Machine-learning estimates, not calculations

{"formula": "Pm-3m YZn(100) on Fd-3m C(100)", "xc": "estimated r2SCAN+rVV10", "remark": "this method failed a lab check: work of separation", "work of separation [J/m2]": 4.96}
{"formula": "La (001) in contact with scheelite-structured CaMoO4 (112)", "xc": "estimated r2SCAN+rVV10", "remark": "this method failed a lab check: a work of adhesion's change between two substrates", "work of separation [J/m2]": 1.7}
{"formula": "film of Fm-3m Au (111) on I-42m Cu2ZnSiTe4 (001)", "xc": "estimated r2SCAN+rVV10", "remark": "this method failed a lab check: work of separation", "work of separation [J/m2]": 0.95}
{"formula": "film of Fd-3m LaPt2 (111) on P6_3/mmc Ru (0001)", "xc": "estimated r2SCAN+rVV10", "work of separation [J/m2]": 3.59}
{"formula": "film of P6_3/mmc MnAs (10-10) on P4/mmm CoPt (101)", "xc": "estimated r2SCAN+rVV10", "work of separation [J/m2]": 2.41}
{"formula": "film of Fm-3m Co2MnSn (111) on P4_2/mmc PtS (101)", "xc": "estimated r2SCAN+rVV10", "remark": "this method failed a lab check: work of separation", "work of separation [J/m2]": 2.64}
{"formula": "film of P-6m2 WN (0001) on R-3m RbLaS2 (10-14)", "xc": "estimated r2SCAN+rVV10", "remark": "this method failed a lab check: work of separation", "work of separation [J/m2]": 1.56}
{"formula": "Pm-3m PrHg(111) on Fm-3m Au(111)", "xc": "estimated r2SCAN+rVV10", "work of separation [J/m2]": 2.55}
{"formula": "Ba (110) in contact with β-YF3-structured YF3 (001)", "xc": "estimated r2SCAN+rVV10", "remark": "this method failed a lab check: a work of adhesion's change between two substrates", "work of separation [J/m2]": 0.84}
{"formula": "I4/mmm WSi2(101) on Fm-3m NiSi2(110)", "xc": "estimated r2SCAN+rVV10", "work of separation [J/m2]": 2.52}
{"formula": "film of Pm-3m TmIn3 (100) on P-31m Ta2N (10-10)", "xc": "estimated r2SCAN+rVV10", "work of separation [J/m2]": 2.79}
{"formula": "Pm-3m AuZn(110) on Fm-3m Cu(110)", "xc": "estimated r2SCAN+rVV10", "work of separation [J/m2]": 2.92}
{"formula": "Ga(010) on Nb2O5(110) (B-type pentoxide structure)", "xc": "estimated r2SCAN+rVV10", "remark": "this method failed a lab check: a work of adhesion's change between two substrates", "work of separation [J/m2]": 0.89}
{"formula": "film of P4_2/mnm TaO2 (100) on Pbca HfO2 (001)", "xc": "estimated r2SCAN+rVV10", "remark": "this method failed a lab check: work of separation", "work of separation [J/m2]": 2.06}
{"formula": "Pm-3m HfIr3(111) on P4/mmm MnPd(001)", "xc": "estimated r2SCAN+rVV10", "work of separation [J/m2]": 4.44}
{"formula": "Fd-3m Si(110) on P63/mmc SrAgP(10-10)", "xc": "estimated r2SCAN+rVV10", "work of separation [J/m2]": 1.23}